| Compound | Symmetry | Functional | R2SCAN gap without the coupling [eV] |
|---|---|---|---|
| NaTlSeO4 | P63 | ML-r2SCAN | 4.31 |
| Ce(AsO4)F | Pnma | ML-r2SCAN | 1.82 |